{"compound": "trigonal Cr2LiK3O8", "space_group": "P-3m1", "method": "ML-r2SCAN meta-GGA", "energy separation between the two highest valence bands [eV]": 0.004}
{"compound": "tetragonal Th2LiRb3Te6", "space_group": "I-42d", "method": "ML-r2SCAN+rVV10", "energy separation between the two highest valence bands [eV]": 0.002}
{"compound": "monoclinic Au3K6Se3S4O2", "space_group": "C2/m", "method": "ML-r2SCAN meta-GGA", "energy separation between the two highest valence bands [eV]": 0.104}
{"compound": "triclinic VTlSi2S7", "space_group": "P-1", "method": "ML-r2SCAN meta-GGA", "energy separation between the two highest valence bands [eV]": 0.043}
{"compound": "rhombohedral PuRbSeS", "space_group": "R3m", "method": "ML-r2SCAN+rVV10", "energy separation between the two highest valence bands [eV]": 0.347}
{"compound": "triclinic Na4SO5", "space_group": "P-1", "method": "ML-r2SCAN meta-GGA", "energy separation between the two highest valence bands [eV]": 0.005}
{"compound": "monoclinic C15H17BrN2O4", "space_group": "P21", "method": "ML-r2SCAN+rVV10", "energy separation between the two highest valence bands [eV]": 0.002}
{"compound": "Ba5Al2S8", "space_group": "Cmce", "method": "ML-r2SCAN+rVV10", "energy separation between the two highest valence bands [eV]": 0.001}
{"compound": "monoclinic Sr2PAsTe4", "space_group": "P2/m", "method": "ML-r2SCAN+rVV10", "energy separation between the two highest valence bands [eV]": 0.241}
{"compound": "Al2TiSe6", "space_group": "C2", "method": "ML-r2SCAN+rVV10", "energy separation between the two highest valence bands [eV]": 0.145}
{"compound": "monoclinic Cd3Nb3KO6F10", "space_group": "C2/m", "method": "ML-r2SCAN meta-GGA", "energy separation between the two highest valence bands [eV]": 0.034}
{"compound": "monoclinic SnZr2Sr4GeO12", "space_group": "P21", "method": "ML-r2SCAN meta-GGA", "energy separation between the two highest valence bands [eV]": 0.003}
{"compound": "cubic SrRb6Br8", "space_group": "Fm-3m", "method": "ML-r2SCAN+rVV10", "energy separation between the two highest valence bands [eV]": 0.000}
{"compound": "cubic FeNbLiGe", "space_group": "F-43m", "method": "ML-r2SCAN meta-GGA", "energy separation between the two highest valence bands [eV]": 0.013}
{"compound": "orthorhombic CrCaBa2N4", "space_group": "Pmmn", "method": "ML-r2SCAN meta-GGA", "energy separation between the two highest valence bands [eV]": 0.010}
{"compound": "Y3Mg2CrS8", "space_group": "R-3m", "method": "ML-r2SCAN+rVV10", "energy separation between the two highest valence bands [eV]": 0.007}